Estimates, from a fitted model

Columns: ML-estimated dielectric constant; ML-estimated thermal conductivity [W/(m K)]; ML-estimated shear modulus G [gigapascals]
CaW0.6Mo0.4O4: 10.6 3.04 37.1
PbSn0.31Ti0.69O3: 440 1.58 45.8
K0.06Rb1.94S: 6.1 1.45 7.8
PrCa2NbO6: 30.4 1.86 69
HoIO (P4/nmm): 11.6 3.05 25.1
CeEuAgH2O2: 16.2 2.00 35.6
BaY2Nb2O9: 37.2 1.21 67
Nb2ZnCd3O9: 24.1 1.80 52
NdTaIrO6: 22.1 3.16 57
NaNdTiO4: 31.6 1.99 61
LiH3S6Se2: 7.7 1.40 7.9
K3HS: 8.3 2.01 11.9
BaSr(CO3)2: 8.3 1.25 26.5
Ba2Cl2O0.98Te0.02: 10.8 1.13 15.6
KBaTlF4: 13.0 0.91 14.2
DyTiNbO6: 27.0 2.21 71